These calculated values have been blurred a little, so none is exact

{"formula": "hexagonal La2O3", "sg": "P-3m1, No. 164", "case": "O vacancy adjacent to La-site Zr (V_O–Zr_La)", "xc": "approximate HSE06 hybrid DFT", "ε(2-/3-) − Ev [eV]": 5.05}
{"formula": "monoclinic HfO2", "sg": "P21/c, No. 14", "case": "H in an interstitial position adjacent to Hf-site Y (H_i–Y_Hf)", "xc": "approximate HSE06 hybrid DFT", "ε(+/0) − Ev [eV]": 0.19}
{"formula": "HfSiO4", "sg": "I41/amd, No. 141", "case": "Si-on-Hf antisite defect adjacent to Si-site P (Si_Hf–P_Si)", "xc": "approximate HSE06 hybrid DFT", "remark": "P_Si–Si_Hf(-4) may not be converged; P_Si–Si_Hf(-5) can rearrange into a lower defect; P_Si–Si_Hf(-5) may not be converged; the host may rearrange around P_Si–Si_Hf(-4)", "ε(4-/5-) − Ev [eV]": 6.31}
{"formula": "HfZrO4", "sg": "Pc", "case": "La on Zr's site next to Mg on Hf's site, an ordered alloy", "xc": "approximate HSE06 hybrid DFT", "remark": "the host may rearrange around La_Zr–Mg_Hf(+1); the host may rearrange around La_Zr–Mg_Hf(0)", "ε(+/0) − Ev [eV]": 0.37}